Estimates, from a fitted model

For each compound: ML-estimated atomic volume [Å³]; ML-estimated enthalpy of formation [eV atom⁻¹]
orthorhombic Sr2N3ClO6 (Pnma), 15.09, -1.36
Cd1.95B0.05AgPd, 17.48, -0.27
CuRh, 12.83, 0.03
Ru3Ga5, 14.03, -0.41
Pb3Ta2CoO9, 13.30, -2.14
Ni3Nb2SO11, 11.39, -1.98
Gd6CoO12, 13.59, -3.35
NaGaSe2, 24.2, -1.02
Si2Au2O, 17.65, -0.53
InPb7Br3O7, 22.1, -1.25
ErSeAs, 21.5, -1.55
Y5Sn2Sb2, 27.7, -1.05
Sr2Ni(SeH)6, 18.44, -0.73
SN2, 16.83, 0.67
NaNiVF6, 12.26, -2.85
BBi2BrO4, 15.76, -1.72
C9H7Ge3SeS, 13.74, 0.13
cubic NaHPd3 (Pm-3m), 12.87, -0.20
Ho2Zr2NiMo8O32, 15.59, -2.40
Nb9Cd2AsCl23, 22.7, -1.47
NiEuH2, 11.93, -0.55
Si2NBr5, 31.0, -1.02
MgVBiS5, 22.7, -0.87
GaFeGe2O7, 11.43, -1.93